These calculated values have been blurred a little, so none is exact

Crystal  System  Functional  Remark  (+2/0) CTL above the VBM [eV]
ferroelectric orthorhombic HfO2  complex formed by a Sr substitutional on Hf and an O vacancy defect  approximate HSE  the host may rearrange around Sr_Hf–v_O(+2)  0.53